Calculated results with some random noise added

Task: estimate the approximate hybrid DFT (HSE06) result for the H-vacancy pair (H$_{\mathrm{i}}$–V$_{\mathrm{O}}$) in HZO [Pc, no. 7] (an ordered alloy).
Answer: transition level above valence band (-1/-2) 4.44 eV

Task: estimate the approximate hybrid DFT (HSE06) result for the N-N pair (N$_{\mathrm{O}}$–N$_{\mathrm{O}}$) in disilicon dinitride oxide [Cmc2$_1$, no. 36].
Answer: transition level above valence band (+1/0) 1.5 eV

Task: estimate the approximate hybrid DFT (HSE06) result for the Be-B pair (Be$_{\mathrm{B}}$–B$_{\mathrm{N}}$) in h-boron nitride [P6$_3$/mmc, no. 194] (remark: B_N–Be_B(+1) may not be converged).
Answer: transition level above valence band (+1/0) 1.92 eV

Task: estimate the approximate hybrid DFT (HSE06) result for the Zn-Mg pair (Zn$_{\mathrm{Al}}$–Mg$_{\mathrm{Al}}$) in alpha-aluminum oxide.
Answer: transition level above valence band (-1/-2) 1.85 eV

Q: What does approximate hybrid DFT (HSE06) give for a C-site vacancy in 4H-silicon carbide?
A: The transition level above valence band (-1/-2) is 2.61 eV.

Task: estimate the approximate hybrid DFT (HSE06) result for W at the Hf position in polar orthorhombic hafnia [Pca2$_1$, no. 29].
Answer: transition level above valence band (0/-1) 5.37 eV

Task: estimate the approximate hybrid DFT (HSE06) result for N on O's site next to a vacancy of O in HfSiO4 [I41/amd].
Answer: transition level above valence band (-1/-3) 7.18 eV

Task: estimate the approximate hybrid DFT (HSE06) result for the O-In pair (O$_{\mathrm{As}}$–In$_{\mathrm{Ga}}$) in zinc-blende gallium arsenide [F$\bar{4}$3m, no. 216].
Answer: transition level above valence band (+1/-1) 1.16 eV

Task: estimate the approximate hybrid DFT (HSE06) result for the H-W pair (H$_{\mathrm{i}}$–W$_{\mathrm{In}}$) in IGZO [P2/m, no. 10] (an ordered alloy) (remark: at or just beyond a band edge in HSE06).
Answer: transition level above valence band (+2/+1) 2.79 eV

Q: What does approximate hybrid DFT (HSE06) give for the S-Hf pair (S$_{\mathrm{N}}$–Hf$_{\mathrm{Al}}$) in wurtzite aluminum nitride (remark: at or just beyond a band edge in HSE06)?
A: The transition level above valence band (0/-1) is 5.74 eV.

Task: estimate the approximate hybrid DFT (HSE06) result for N at the O position in m-zirconium dioxide.
Answer: transition level above valence band (+5/+4) 0.72 eV

Task: estimate the approximate hybrid DFT (HSE06) result for Mg on Ga's site next to Si on Ga's site in β-Ga2O3 [C2/m].
Answer: transition level above valence band (+1/0) 0.51 eV